Estimates, from a fitted model

Columns: ML-estimated formation enthalpy [eV atom⁻¹]; ML-estimated volume per atom [Å³]; ML-estimated Debye temperature [K]; ML-estimated H_V [GPa]
CeSe6Sn2 is -0.90, 26.9, 190, 1.6
K2Ag3BrO2 is -0.92, 23.0, 170, 1.1
Br2MnO6 is -0.43, 15.12, 250, 2.8
ILi10N3 is -0.61, 13.44, 470, 3.9
Ce2N3Nb is -1.68, 14.34, 420, 14
AlOF is -3.73, 9.65, 830, 12
Er2Ge2S7 is -1.30, 22.8, 270, 3.2
Al3Sr is -0.26, 22.8, 360, 3.4
Al21Ni8 is -0.43, 14.30, 550, 7.8
PbRb2S12V4 is -0.95, 24.1, 200, 2.0
MgK4Cl6 is -2.29, 27.6, 240, 0.40
O2Sn0.98Zr0.02 is -2.03, 11.85, 550, 12
YCo0.05Mn0.95O2.968 is -3.01, 11.96, 500, 13
Ag2Cr2Na2O5 is -1.71, 12.10, 380, 4.8
Al23Ho4Ni6 is -0.52, 16.53, 470, 6.5
FeZn6 is -0.05, 14.41, 330, 4.1
I-42m CoAg2GeS4 is -0.40, 20.8, 240, 2.7
Cu0.92Co2.07Se0.2S3.8 is -0.50, 15.20, 360, 4.9
RbBrF2 is -1.82, 21.8, 170, 0.68
Br10Ce2Ti is -1.90, 32.1, 140, 1.0
P-6 ErF4Na is -4.00, 12.35, 370, 2.0
Mo10O29 is -1.93, 12.88, 420, 5.3
BaAgF3 is -2.89, 17.26, 220, 1.3
Ca3Li18Mo4N16 is -0.79, 11.31, 550, 5.4
CI7Nd is -0.48, 41.6, 100, 0.8
Zr0.04Ti0.96Ge is -0.69, 16.19, 480, 8
MnNi2O4 is -1.59, 9.85, 500, 9
Li6NiSe3S is -1.19, 17.36, 340, 2.5
Fd-3m BaCo2 is 0.15, 19.91, 180, 2.4
F12Ho2K2Pd is -3.27, 15.10, 280, 2.8
CaCl2Li8O4 is -2.24, 11.70, 610, 2.3
Eu2S12Se3 is -0.62, 24.7, 190, 1.4